Q: What does ML-r2SCAN give for ordered HfTe₀.₅Se₁.₅ [P3̄m1, trigonal]?
A: The electron effective mass is 0.5 mₑ.

Task: estimate the ML-r²SCAN+rVV10 result for Ba2ZnO2F2 [C2/m].
Answer: electron effective mass 0.5 mₑ

Task: estimate the ML-r²SCAN+rVV10 result for Cd₂CaRb₃Br₆Cl₃ [P2₁, monoclinic].
Answer: electron effective mass 0.4 mₑ

Q: What does ML-r²SCAN+rVV10, without spin-orbit coupling, over all directions give for thallium tin trichloride (TlSnCl₃) [Pna2₁, orthorhombic]?
A: The electron effective mass is 1.1 mₑ.

Q: What does ML-r2SCAN give for K2LiAsO4 [P21/m]?
A: The electron effective mass is 0.5 mₑ.

Task: estimate the ML-r²SCAN+U+rVV10 result for FeICl [Cmc2₁, orthorhombic].
Answer: electron effective mass 6 mₑ

Q: What does ML-r²SCAN+rVV10 give for BTe [C2/m]?
A: The electron effective mass is 0.4 mₑ.

Q: What does ML-r²SCAN+rVV10 give for MgSb₂S₄ [C2, monoclinic]?
A: The electron effective mass is 0.6 mₑ.

Task: estimate the ML-r2SCAN result for AlSr₃As₃ [Pnma, orthorhombic].
Answer: electron effective mass 0.4 mₑ

Task: estimate the ML-r²SCAN+rVV10 result for Ta₇K₃O₁₉ [P6₃/m, hexagonal].
Answer: electron effective mass 1.2 mₑ

Q: What does ML-r²SCAN+rVV10 give for Mg8SbTe6I [P42/mnm]?
A: The electron effective mass is 0.3 mₑ.

Task: estimate the ML-r2SCAN result for Ta₂Sr₆Rb₃SbO₁₅ [P1̄, triclinic].
Answer: electron effective mass 0.6 mₑ